Machine-learning estimates, not calculations

[estimated hybrid DFT (HSE06)] HfZrO4 (space group Pc), P on Hf's site next to interstitial Hf, an ordered alloy: complex binding energy (positive if bound) for Fermi level at the host's own trapped hole's level = 0.81 eV
[ML-estimated hybrid DFT (HSE06)] beta-Ga2O3 (space group C2/m), Nb on Ga's site next to interstitial Co: complex binding energy (positive if bound) for Nb_Ga^+2 + Co_i^+1 -> (Nb_Ga-Co_i)^+3 = -0.81 eV
[ML-hybrid DFT (HSE06)] baddeleyite-type HfO2, complex formed by a Ni interstitial defect and Hf-site Lu (remark: shallow levels aren't counted): double acceptor level (−2/−1) above E_v = 5.51 eV
[estimated hybrid DFT (HSE06)] bixbyite In2O3, complex formed by In-site Na and O-site F: complex binding energy (positive if bound) for F_O^+1 + Na_In^+1 -> (F_O-Na_In)^+2 = 0.44 eV
[estimated hybrid DFT (HSE06)] AlAs, complex formed by a Cu interstitial defect and Al-site Si: complex binding energy (positive if bound) for Si_Al^+1 + Cu_i^-1 -> (Si_Al-Cu_i)^0 = 0.8 eV
[estimated hybrid DFT (HSE06)] 2H-MoS2 (space group P63/mmc), Cl on S's site next to interstitial Mn: complex binding energy (positive if bound) for Cl_S^0 + Mn_i^0 -> (Cl_S-Mn_i)^0 = 0.59 eV
[ML-estimated DFT (r2SCAN)] cubic Cu2O (space group Pn-3m), Ta_i diffusion, cuprite, 4+ charge state: migration barrier = 0.94 eV
[ML-estimated hybrid DFT (HSE06)] 3C-SiC, complex formed by the Si vacancy and Si-site Ga (remark: shallow levels aren't counted): double acceptor level (−2/−1) above E_v = 1.87 eV
[ML-predicted hybrid DFT (HSE06)] hexagonal GeO2, complex formed by Ge-site Sc and Ge-site Cd: complex binding energy (positive if bound) for Cd_Ge^-2 + Sc_Ge^-1 -> (Cd_Ge-Sc_Ge)^-3 = -1.48 eV
[ML-DFT (r2SCAN)] MgO (space group Fm-3m), As migration by the vacancy mechanism, rock-salt, on O's site, paired with a vacancy of O, charge -1: migration barrier = 4.78 eV
[ML-estimated hybrid DFT (HSE06)] YOF (space group R-3m), Ti migration by the interstitial mechanism, rhombohedral, charge +2: migration barrier = 1.74 eV
[ML-predicted DFT (r2SCAN)] tetragonal ordered In0.5Ga0.5As (space group P-4m2), Co_i diffusion, ordered zinc-blende, 3+ charge state: migration barrier = 0.76 eV
[estimated hybrid DFT (HSE06)] cubic BAs (space group F-43m), Cr_i diffusion, zinc-blende, 1+ charge state: migration barrier = 2 eV
[ML-predicted hybrid DFT (HSE06)] 2H-WS2 (space group P63/mmc), Se on S's site next to Ta on W's site: complex binding energy (positive if bound) for Se_S^0 + Ta_W^-1 -> (Se_S-Ta_W)^-1 = -0.06 eV
[ML-estimated hybrid DFT (HSE06)] h-BN (space group P63/mmc), P on B's site next to W on B's site: complex binding energy (positive if bound) for neutral pair from neutral constituents = 1.24 eV
[ML-hybrid DFT (HSE06)] zircon-type HfSiO4, complex formed by Si-site P and Hf-site Mn: complex binding energy (positive if bound) for Mn_Hf^-2 + P_Si^-1 -> (Mn_Hf-P_Si)^-3 = 0.05 eV